Surrogate-model predictions

hexagonal BeO (space group #186), interstitial sulfur (S(i)) diffusion, wurtzite, q=+2; ML-estimated DFT-r2SCAN; migration barrier: 1.84 eV
cubic ZnS (space group #216), interstitial nitrogen (N(i)) diffusion, zinc-blende, q=0; ML-DFT-r2SCAN; migration barrier: 1.52 eV
SrTiO3 (space group I4/mcm), Bi migration by the interstitial mechanism, tetragonal, charge +5; ML-DFT-r2SCAN; migration barrier: 2.13 eV
rhombohedral YOF (space group #166), interstitial platinum (Pt(i)) diffusion, rhombohedral, q=+2; ML-estimated DFT-HSE06; migration barrier: 2.07 eV
cubic BAs (space group #216), interstitial strontium (Sr(i)) diffusion, zinc-blende, q=+2; surrogate DFT-HSE06; migration barrier: 1.85 eV
Cu2O (space group Pn-3m), Ti migration by the interstitial mechanism, cuprite, charge +4; ML-DFT-r2SCAN; migration barrier: 0.87 eV
InP, interstitial tungsten (W(i)) diffusion, q=+2; surrogate DFT-r2SCAN; migration barrier: 1.38 eV
Si, interstitial tantalum (Ta(i)) diffusion, q=+2; ML-predicted DFT-HSE06; migration barrier: 2.41 eV
W, V(W)-mediated Re(W) diffusion; estimated DFT-r2SCAN; migration barrier: 2 eV
ZnTe, interstitial niobium (Nb(i)) diffusion, q=0; estimated DFT-HSE06; migration barrier: 1.39 eV
AlN, interstitial hafnium (Hf(i)) diffusion, q=+4; surrogate DFT-HSE06; migration barrier: 1.95 eV
TiO2 (space group I41/amd), Mo migration by the vacancy mechanism, anatase, on Ti's site, paired with a vacancy of Ti, charge -2; ML-estimated DFT-r2SCAN; migration barrier: 2.66 eV